# A fitted model's guesses for materials that may not exist (not first-principles results)

ML-r2SCAN with HSE06 band edges gives WIr3 on a 3C-SiC (001) substrate (remark: this method failed a lab check) an Ec − EF at the interface of 0.76 eV.
ML-r2SCAN with HSE06 band edges gives Hf2Au on a ZnO (0001) substrate (remark: this method failed a lab check) an Ec − EF at the interface of -0.44 eV.
ML-r2SCAN with HSE06 band edges predicts that Au2Pb on a CdSe (0001) substrate (remark: this method failed a lab check) has an Ec − EF at the interface of 0.02 eV.
ML-r2SCAN with HSE06 band edges gives Nb2Se3 on a F-terminated diamond (001) substrate (remark: this method failed a lab check) an Ec − EF at the interface of 1.15 eV.
ML-r2SCAN with HSE06 band edges predicts that FeNi3 on Si(001), with segregated Pt (remark: this method failed a lab check) has an Ec − EF at the interface of 0.68 eV.
ML-r2SCAN with HSE06 band edges predicts that Ru2Si on Ge(001) (remark: this method failed a lab check) has an Ec − EF at the interface of 0.62 eV.
ML-r2SCAN with HSE06 band edges gives CaSi2 on an O-terminated diamond (111) substrate (remark: this method failed a lab check) an Ec − EF at the interface of 3.34 eV.
ML-r2SCAN with HSE06 band edges predicts that BaGe6 on an InP (110) substrate (remark: this method failed a lab check) has an Ec − EF at the interface of 0.24 eV.
ML-r2SCAN with HSE06 band edges gives Nb3Ga on a GaN (10-10) substrate (remark: this method failed a lab check) an Ec − EF at the interface of 0.88 eV.
ML-r2SCAN with HSE06 band edges predicts that MoSi2 on a Ge (001) substrate (remark: this method failed a lab check) has an Ec − EF at the interface of 0.64 eV.
ML-r2SCAN with HSE06 band edges gives CuZn on a Si (111) substrate, with interfacial Be (remark: this method failed a lab check) an Ec − EF at the interface of 0.65 eV.
ML-r2SCAN with HSE06 band edges gives VGe2 on an AlN (0001) substrate (remark: this method failed a lab check) an Ec − EF at the interface of 2.56 eV.
ML-r2SCAN with HSE06 band edges gives HfNi2Si2 on a ZnS (001) substrate (remark: this method failed a lab check) an Ec − EF at the interface of 1.29 eV.
ML-r2SCAN with HSE06 band edges predicts that Mg on an α-Ga2O3 (0001) substrate (remark: this method failed a lab check) has an Ec − EF at the interface of -0.19 eV.
ML-r2SCAN with HSE06 band edges predicts that RuGa on a ZnO (10-10) substrate (remark: this method failed a lab check) has an Ec − EF at the interface of -0.02 eV.
ML-r2SCAN with HSE06 band edges gives NbO on an AlN (000-1) substrate (remark: this method failed a lab check) an Ec − EF at the interface of 2.05 eV.